| crystal | symmetry | system | functional | remark | result |
|---|---|---|---|---|---|
| Pd5Ag2Yb | Cmmm | - | ML-r²SCAN | - | resistivity ρ at 300 K 10 uOhm cm |
| Sb–P–Se–S glass (6 at.% Sb, 34 at.% P, 29 at.% Se and 31 at.% S) | - | - | an ML model of a learned potential | - | mass per unit volume 3.3 g/cm3 |
| Zn3AsTe2 | P63mc | - | ML-r2SCAN+rVV10 | - | plasma energy 2.9 eV |
| RbLi2PSe4 | I-42m | - | ML-r2SCAN+rVV10 | - | electron effective mass m* 0.5 m0 |
| PtIr2Te6 | C2/m | Pt vacancy hopping, path: the easiest | ML-r2SCAN on a learned potential's paths | - | diffusion barrier 3.0 eV |
| Cs6TlGaSb4 | P21/m | - | ML-HSE | - | estimated VBM–CBM gap 1.1 eV |
| magnesium in contact with O-terminated diamond(001) | - | - | ML-r²SCAN | - | specific interfacial energy -5.5 J/m^2 |
| Ta31Sb5Se4 (132) | P4 | - | ML-r²SCAN | - | sulfur adsorption energy calculated with the r²SCAN functional -3.3 eV |
| In0.5625Al0.4375As0.6875P0.3125/GaP0.3125Sb0.6875 on InP(001) | - | - | ML-HSE06 + spin-orbit coupling | this method failed a lab check | valence-band edge of In0.5625Al0.4375As0.6875P0.3125 above that of GaP0.3125Sb0.6875 -0.8 eV |
| Al-Si-Hf-O-N glass (cation ratio Al:Si:Hf = 61:33:6, N/(N+O) = 0.46) | - | - | ML-r2SCAN+rVV10 | a learned potential made the glass | E-modulus 182 GPa |
| Fe(110) on Y2Si2O7(110) (thortveitite structure) | - | - | ML-r2SCAN+rVV10 with HSE06 band edges | - | Schottky barrier to the conduction band 2.2 eV |
| MnHfSb2 | I41/amd | - | ML-r²SCAN | - | plasma energy 3.8 eV |
| BaCu2O3 | I41/amd | - | ML-r²SCAN | - | r2SCAN-calculated ε_inf 5.6 |
| cubic praseodymium dihydride (111)/cubic gallium nitride (100) | - | - | ML-r2SCAN+rVV10 | this method failed a lab check | W_sep 3.2 J/m^2 |
| Li2Al6Ga3AsO16 | P4332 | - | ML-r²SCAN | - | estimated VBM–CBM gap 3.8 eV |
| SiSrYAlOx glass (Si:Sr:Y:Al = 48:35:11:6) | - | - | ML-HSE | a learned potential made the glass | estimated E_gap (incl. tail states) 5.4 eV |
| Zr2AsTe2 in bilayer form | - | - | ML-r2SCAN+rVV10 | this method failed a lab check | work of separation W_sep 0.36 J/m^2 |
| K3ScP2 | Ibam | - | ML-r2SCAN+rVV10 | - | electron effective mass m* 0.7 m0 |
| (Al,Y)Ox-inserted amorphous SiO2/HfO2 (inserted cations: 50% Al, 50% Y) | - | - | ML-r²SCAN | a learned potential made the glass; this method failed a lab check; the HfO2 is largely crystalline | threshold voltage shift -0.17 V |
| YAlO3 | P2/m | Y vacancy, at the allowed chemical potentials that minimize its formation energy | ML-r2SCAN with HSE06 band edges | further charges may be stable | formation energy (EF = Eg/2) 1.0 eV |
| Hf2WO6 | C2/m | neutral O vacancy, at the O-rich extreme | ML-r²SCAN | - | energy of formation 5.9 eV |
| cubic rubidium chloride (100)/cubic lead selenide (100) heterostructure | - | - | ML-r2SCAN+rVV10 with HSE06 band edges | - | valence-band edge of RbCl above that of PbSe -3.3 eV |
| LiW3O9F | Cc | (010) surface, from the bulk band edges | ML-r²SCAN | - | IP 8.7 eV |
| HgCd8Be7O16 | I-4 | - | ML-r2SCAN and HSE06 | - | low-frequency dielectric constant 12 |
| Zn0.5625Mg0.4375S–Cd0.25Mg0.75S heterointerface (substrate: GaAs0.3125P0.6875(001)) | - | - | ML-HSE06 + spin-orbit coupling | this method failed a lab check | valence-band edge of Zn0.5625Mg0.4375S above that of Cd0.25Mg0.75S 0.2 eV |
| Sr2Mg(BO3)2 (10-14) | R-3m | from the bulk band edges | ML-r²SCAN | - | IP 5.1 eV |
| NaZnGaS3 (130) | C2221 | - | ML-r²SCAN | - | E_surf 0.5 J/m^2 |
| MgCd2In3Ta4SnSbN12 | P1 | - | ML-r²SCAN | - | shear modulus of elasticity 45 GPa |
| In0.4375Ga0.5625As–In0.1875Al0.6875Ga0.125Sb heterointerface (substrate: GaAs(001)) | - | - | ML-HSE06 + spin-orbit coupling | this method failed a lab check | valence-band edge of In0.4375Ga0.5625As above that of In0.1875Al0.6875Ga0.125Sb -0.8 eV |
| Fd-3m PrMg2(110) on Cmcm CaSO4(001) | - | - | ML-r2SCAN+rVV10 with HSE06 band edges | this method failed a lab check; 4f levels left out | Schottky barrier to the conduction band 2.2 eV |
| ordered CdSe0.8S0.2 | R3m | neutral Cd vacancy, at the Cd-rich extreme | ML-r2SCAN+rVV10 | - | energy of formation 3.6 eV |
| C18H16CoN6Pd2S2 | P-1 | - | ML-r2SCAN+rVV10 | - | shear modulus of elasticity 6 GPa |